At the ML-DFT (r2SCAN) level, Pt<sub>12</sub>PdIrSc<sub>4</sub> (P6<sub>3</sub>/mmc) shows a cohesive energy (E<sub>coh</sub>) of 6.17 eV/atom.
According to ML-r2SCAN+rVV10, VCeAs<sub>3</sub> (Pbcm) has a cohesive energy (E<sub>coh</sub>) of 4.65 eV/atom.